# Predictions of a model fitted to DFT for real and hypothetical materials (not calculations)

We ran ML-r2SCAN+rVV10 on amorphous zinc gallium oxide (Zn0.87Ga0.13O1.065) (remark: a learned potential made the glass) and found that its density (d) is 5.44 g cm⁻³.